Estimates for ideal, clean interfaces

surrogate r²SCAN+rVV10 predicts that Im-3m Nb(110) on Pm-3m BaMoO3(100) has a W_sep of 3.54 J/m2.

surrogate r²SCAN+rVV10 gives Cr (110) bonded to TaB (111) (remark: this method has passed no lab check, and failed one on pairs that react) a W_sep of 4.42 J/m2.